Estimated by a model fitted to DFT

surrogate r²SCAN+rVV10 run on Pm-3m HoTl(110) on Fd-3m Ge(100) (remark: this method failed a lab check: work of separation) finished: work of separation = 1.94 J/m²
surrogate r²SCAN+rVV10 run on P63/mmc PdTe(10-11) on Cmc21 Cs2Se3(110) (remark: this method failed a lab check: work of separation) finished: work of separation = 0.55 J/m²
surrogate r²SCAN+rVV10 run on Ru(0001) (P63/mmc)/RbSmO2(0001) (R-3m) (remark: this method failed a lab check: work of separation) finished: work of separation = 0.49 J/m²
surrogate r²SCAN+rVV10 run on I-42d CuGaS2(110) on P63/mmc LiO(11-20) finished: work of separation = 0.85 J/m²